Estimated by a model fitted to DFT

[surrogate r2SCAN+rVV10] orthorhombic RuB₂(001) on a cubic NiSi₂(110) substrate: ideal work of separation (W_sep) = 3.14 J/m^2
[surrogate r2SCAN+rVV10] orthorhombic YGe₃(001) on a rhombohedral RbTbS₂(0001) substrate (remark: this method failed a lab check: work of separation): ideal work of separation (W_sep) = 0.28 J/m^2
[surrogate r2SCAN+rVV10] cubic YZn(100) on a cubic Na(111) substrate: ideal work of separation (W_sep) = 1.16 J/m^2
[surrogate r2SCAN+rVV10] cubic TbHg(100) on a cubic BN(110) substrate (remark: this method failed a lab check: work of separation): ideal work of separation (W_sep) = 2.28 J/m^2